# A fitted model's guesses (not simulated directly)

Crystal  Symmetry  Functional  Remark  Maximum zone-center phonon frequency (no LO-TO splitting) [cm^-1]
Ba₂Li₆BeCl₁₂  R3̄  ML-r²SCAN  without LO-TO splitting  515